# Properties predicted by machine learning for real and hypothetical materials

monoclinic manganese molybdenum oxide (MnMoO2) (space group P2/c); ML-r2SCAN+U+rVV10; mean linear thermal expansion at 300 K 6.1 ppm/K
orthorhombic AuIn2SiTc2 (space group Pnma); ML-r2SCAN, quasi-harmonic to first order; mean linear thermal expansion at 300 K by r2SCAN 10.1 10⁻⁶/K
monoclinic AsCuGa2Se2 (space group Cm); ML-DFT (r2SCAN); mean linear thermal expansion at 300 K 8.5 ppm/K
orthorhombic GeIn3Mg11Rh4Sn2 (space group Cmcm); ML-DFT (r2SCAN); mean linear thermal expansion at 300 K 15.4 ppm/K